Neural-network predictions

ML-r2SCAN+rVV10 run on amorphous Ga41Ta39Ti20 oxide (remark: a learned potential made the glass) finished: modulus of elasticity in tension = 95 GPa
ML-r2SCAN run on K2TiTeO6 [Fm-3m, No. 225] finished: r2SCAN high-frequency relative permittivity = 4.83
ML-r2SCAN with HSE06 band edges run on VPd2 deposited on H-terminated diamond(100) (remark: this method failed a lab check) finished: n-type Schottky barrier = 4.77 eV
ML-RPBE run on Y4Pt3Sn(0001) surface [R-3m, No. 166] finished: RPBE ΔE_ads(*N) = -0.92 eV
ML-r2SCAN+rVV10 run on Ge41S25Sb25Si9 glass (remark: a learned potential made the glass) finished: formation energy per atom (E_form) = -0.05 eV atom⁻¹
ML-r2SCAN run on BaPt2Sn(101) surface [Pnma, No. 62] finished: workfunction = 2.38 eV
ML-r2SCAN with hybrid band edges run on GaN channel with a Hf0.9Tm0.1O1.95 dielectric (remark: a learned potential made the glass; this method failed a lab check; 4f levels left out) finished: conduction band offset (Hf0.9Tm0.1O1.95 relative to GaN) = 1.86 eV
ML-r2SCAN run on KLuGe2O6 [C2/c, No. 15], lutetium–potassium anti-site defect pair, charge: 0 finished: site-exchange energy for two neighboring atoms = 3.01 eV
ML-r2SCAN run on amorphous SiO2/HfO2 interface modified by an oxide layer of 50 at.% Ba and 50 at.% Sc on a cation basis (remark: a learned potential made the glass; this method failed a lab check; the HfO2 is largely crystalline) finished: ΔV_th = -0.869 V
ML-r2SCAN+rVV10 run on zinc-blende ZnTe(110) on top of cubic CoAl2O4(111) (remark: this method failed a lab check) finished: work of separation (WoS) = 0.75 J/m^2
ML-r2SCAN run on cubic double perovskite NaBa2OsO6 finished: G-modulus = 48.6 GPa
ML-r2SCAN+U run on CuSi2O5 [P2_1/c, No. 14], at T = 300 K finished: monoisotopic lattice thermal conductivity = 4.2 W m⁻¹ K⁻¹
ML-r2SCAN+rVV10 run on amorphous In11Ga8S74Se7 (remark: a learned potential made the glass) finished: ρ = 3.04 g cm⁻³
ML-r2SCAN with HSE06's shift run on Ge37In9Se54 glass (remark: a learned potential made the glass; this method failed a lab check) finished: estimated Tauc optical gap = 0.94 eV
ML-r2SCAN run on Al0.47Si0.3Mg0.23O1.535 glass (remark: a learned potential made the glass) finished: static relative permittivity ε_r = 7.24
ML-r2SCAN+rVV10 run on two-layer Ti2AsTe2 slab (remark: this method failed a lab check) finished: reversible work of separation per unit interface area = 0.371 J/m^2
ML-HSE06 + spin-orbit coupling run on junction between In0.0625Ga0.9375As0.875Sb0.125 and SiGe (53.125% Ge), (001) orientation, at the in-plane lattice constant of Si (remark: this method failed a lab check) finished: VBO (In0.0625Ga0.9375As0.875Sb0.125 relative to Si0.46875Ge0.53125) = 0.18 eV
an ML model of a dielectric-dependent hybrid + spin-orbit coupling run on β-Al1.25In0.25Ga0.5O3/β-In0.25Ga1.75O3 on β-In0.25Ga1.75O3(001) (remark: this method failed a lab check) finished: CBO (β-In0.25Ga1.75O3 relative to β-Al1.25In0.25Ga0.5O3) = -0.77 eV
ML-r2SCAN run on Ba2Ag3In6 [P-62m, No. 189] finished: G-modulus = 17.6 GPa
ML-r2SCAN+rVV10 run on C26F24CoI10O4Se4 [P-1, No. 2] finished: electron effective mass m* = 7.1 m0
ML-r2SCAN with hybrid band edges run on InGaP2 channel with a Nb2O5 dielectric (remark: a learned potential made the glass; this method failed a lab check) finished: conduction band offset (Nb2O5 relative to InGaP2) = 0.59 eV
ML-r2SCAN run on amorphous Ni60Y36Zr4 (remark: a learned potential made the glass) finished: ρ = 6.67 g cm⁻³
ML-r2SCAN+rVV10 with HSE06 band edges run on Mg(0001) bonded to Sn-terminated SrSnO3(010) finished: n-type Schottky barrier = -0.09 eV
ML-HSE06 + spin-orbit coupling run on junction between InGaAs (31.25% In) and InAlSb (6.25% In), (001) orientation, at the in-plane lattice constant of InP0.5625Sb0.4375 (remark: this method failed a lab check) finished: CBO (In0.0625Al0.9375Sb relative to In0.3125Ga0.6875As) = 1.41 eV